Formula	Theory	Remark	E_form [eV atom⁻¹]
amorphous Sr0.53Nb0.47O1.705	ML-r2SCAN+rVV10	a learned potential made the glass	-3.14